R-3 ZnSnF6(01-12) on Fm-3m K2Pt(111) / ML-r2SCAN+rVV10 (remark: this method failed a lab check) / interfacial work of separation 0.49 J m⁻²
ScSi(010) (Cmcm) on top of TaN(100) (Fm-3m) / ML-r2SCAN+rVV10 (remark: this method failed a lab check) / interfacial work of separation 1.94 J m⁻²
P61 In2Se3(10-10) on Fd-3m Si(110), fit 4 / ML-r2SCAN+rVV10 (remark: this method failed a lab check) / interfacial work of separation 1.36 J m⁻²
In2Ge2O7(010) (C2/m) on top of MoSe2(0001) (P6_3/mmc) / ML-r2SCAN+rVV10 (remark: this method failed a lab check) / interfacial work of separation 0.47 J m⁻²
R-3 ZnSnF6(11-20) on F-43m ZnTe(110) / ML-r2SCAN+rVV10 (remark: this method failed a lab check) / interfacial work of separation 0.37 J m⁻²
LaAlO3(10-14) (R-3c) on top of AlGaAs2(112) (P-4m2) [zincblende (110)] / ML-r2SCAN+rVV10 (remark: this method failed a lab check) / interfacial work of separation 1.76 J m⁻²
SiC(100) (F-43m) on top of Au2O3(110) (Fdd2) / ML-r2SCAN+rVV10 (remark: this method failed a lab check) / interfacial work of separation 5.59 J m⁻²
InGaSb2(100) (P-4m2) [zincblende (110)] on top of PbTiO3(100) (P4mm) / ML-r2SCAN+rVV10 (remark: this method failed a lab check) / interfacial work of separation 0.48 J m⁻²
RbF(100) (Fm-3m) on top of WSe2(0001) (P6_3/mmc) / ML-r2SCAN+rVV10 (remark: this method failed a lab check) / interfacial work of separation 0.24 J m⁻²
ZrAl3(101) (I4/mmm) on top of SiO2(01-11) (P3_221) / ML-r2SCAN+rVV10 (remark: this method failed a lab check) / interfacial work of separation 1.76 J m⁻²
Ag2SO4(001) (Fddd) on top of MoS2(0001) (P6_3/mmc), fit 2 / ML-r2SCAN+rVV10 (remark: this method failed a lab check) / interfacial work of separation 0.40 J m⁻²
LiI(111) (Fm-3m) on top of Ba2Bi2O5(10-1) (P2_1/c) / ML-r2SCAN+rVV10 (remark: this method failed a lab check) / interfacial work of separation 0.68 J m⁻²
TeO2(110) (P4_12_12) on top of Hf(10-10) (P6_3/mmc) / ML-r2SCAN+rVV10 (remark: this method failed a lab check) / interfacial work of separation 5.47 J m⁻²
P2O5(100) (Pnma) on top of Cd2GeAs4(001) (Pnma) / ML-r2SCAN+rVV10 (remark: this method failed a lab check) / interfacial work of separation 0.18 J m⁻²
F-43m InAs(110) on Pm-3m Ti3CrN(100) / ML-r2SCAN+rVV10 (remark: this method failed a lab check) / interfacial work of separation 2.21 J m⁻²
P21/m ZrS3(001) on P4/nmm LaOF(101) / ML-r2SCAN+rVV10 (remark: this method failed a lab check) / interfacial work of separation 0.36 J m⁻²
CuTe(001) (Pmmn) on top of SnSe2(0001) (P-3m1) / ML-r2SCAN+rVV10 (remark: this method failed a lab check) / interfacial work of separation 0.28 J m⁻²
LaMg(111) (Pm-3m) on top of TaC(100) (Fm-3m), fit 2 / ML-r2SCAN+rVV10 (remark: this method failed a lab check) / interfacial work of separation 2.17 J m⁻²
CoSi2(110) (Fm-3m) on top of In(110) (I4/mmm) / ML-r2SCAN+rVV10 (remark: this method failed a lab check) / interfacial work of separation 1.84 J m⁻²
Ru4Si3(001) (Pnma) on top of Th2N2Se(102) (I4/mmm) / ML-r2SCAN+rVV10 (remark: this method failed a lab check) / interfacial work of separation 1.85 J m⁻²
IrO2(110) (P4_2/mnm) on top of CaNb2O6(100) (Pbcn) / ML-r2SCAN+rVV10 (remark: this method failed a lab check) / interfacial work of separation 1.20 J m⁻²
SrCl2(111) (Fm-3m) on top of TbMg(111) (Pm-3m) / ML-r2SCAN+rVV10 (remark: this method failed a lab check) / interfacial work of separation 0.73 J m⁻²
Pca21 HfO2(210) on Pm-3m SrGeO3(100), fit 4 / ML-r2SCAN+rVV10 (remark: this method failed a lab check) / interfacial work of separation 2.05 J m⁻²
SnS2(0001) (P-3m1) on top of SnTe(110) (Fm-3m) / ML-r2SCAN+rVV10 (remark: this method failed a lab check) / interfacial work of separation 0.24 J m⁻²